- LuBi17Sc6O36 (11-1) surface [P1, no. 1], from the bulk band edges: ML-HSE06 electron affinity χ 2.38 eV